Machine-learning estimates, not calculations

## bulk 2H-WS₂, chromium hopping between interstitial positions, q = +3
ML-predicted HSE06 results
migration barrier: 1.4 eV

## tetragonal SrTiO₃, tellurium hopping between interstitial positions, q = +6
surrogate HSE06 results
migration barrier: 2.82 eV

## CaF2 [Fm-3m], Br migration by the interstitial mechanism, fluorite-type, charge +3
ML-r2SCAN results
migration barrier: 1.77 eV

## rhombohedral YOF, migration of the Ta_Y–V_Y pair, q = -1
estimated r2SCAN results
migration barrier: 3.48 eV

## bulk 2H-WSe₂, silicon hopping between interstitial positions, q = +2
ML-r2SCAN results
migration barrier: 1.2 eV

## GaP [F-43m], Mo migration by the interstitial mechanism, zinc-blende, charge +2
ML-predicted r2SCAN results
migration barrier: 1.15 eV

## zinc-blende GaSb, titanium hopping between interstitial positions, q = +2
estimated r2SCAN results
migration barrier: 1.25 eV

## β-Ga₂O₃, hydrogen hopping between interstitial positions, q = -1
ML-HSE06 results
migration barrier: 1.03 eV

## Al2O3 [C2/m], Ru migration by the interstitial mechanism, θ-phase, charge +2
surrogate r2SCAN results
migration barrier: 1.35 eV

## Si [Fd-3m], Zr migration by the interstitial mechanism, diamond-cubic, charge 0
estimated r2SCAN results
migration barrier: 2.22 eV

## 3C-SiC, migration of the Zn_C–V_C pair, q = -4
surrogate r2SCAN results
migration barrier: 4.76 eV

## ordered zinc-blende InGaAs₂, titanium hopping between interstitial positions, q = 0
estimated HSE06 results
migration barrier: 0.82 eV